Machine-learning estimates, not calculations

ML-predicted HSE06 predicts that C at a site normally held by Hf as a nearest neighbour of the Br-on-O substitution in baddeleyite-type HfO2 (remark: shallow levels aren't counted) has a +1/-1 level, VBM-referenced of 4 eV. estimated HSE06 predicts that Bi on the Si site paired with a Si vacancy carrying total charge +1 in SiC (F-43m) (3C) has a rate-limiting migration barrier of 7.01 eV.